Estimated by a model fitted to DFT

At the ML-r2SCAN+rVV10 level, fcc Co(111) deposited on tetragonal CoGa3(100) shows a work of separation of 3.14 J/m².

According to ML-r2SCAN+rVV10, cubic Nb3Ge(110) deposited on orthorhombic antiperovskite Sr3SiO(001) (remark: this method failed a lab check: work of separation) has a work of separation of 1.95 J/m².